Machine-learning estimates for materials that may not exist (not simulated directly):

We ran ML-HSE06 with spin–orbit coupling on the GaSb/Zn0.0625Cd0.25Mg0.6875Se interface, (001) orientation, at the in-plane lattice constant of InAs0.6875P0.3125 (remark: this method failed a lab check) and found that its electron barrier from the first layer into the second is -0.12 eV.
When Cu2GeTeSe2 (space group Imm2, orthorhombic) is calculated with ML-r²SCAN, the mean lattice thermal conductivity with one isotope of each element at 300 K by the Boltzmann equation in r2SCAN is 5.5 W/(m K).